{"formula": "amorphous 69.3SiO₂–19.6Al₂O₃–11.1P₂O₅ (mol%)", "xc": "ML-r2SCAN with HSE06's shift", "remark": "a learned potential made the glass; this method failed a lab check", "predicted Tauc gap [eV]": 7.02}
{"formula": "In₀.₇₅Al₀.₂₅As₀.₇₅Sb₀.₂₅/Al₀.₅Ga₀.₅As₀.₀₆₂₅Sb₀.₉₃₇₅ heterostructure, strained to In₀.₈₁₂₅Ga₀.₁₈₇₅As (001)", "xc": "ML-HSE06+SOC", "remark": "this method failed a lab check", "conduction band offset E_c(Al₀.₅Ga₀.₅As₀.₀₆₂₅Sb₀.₉₃₇₅) − E_c(In₀.₇₅Al₀.₂₅As₀.₇₅Sb₀.₂₅) [eV]": 0.88}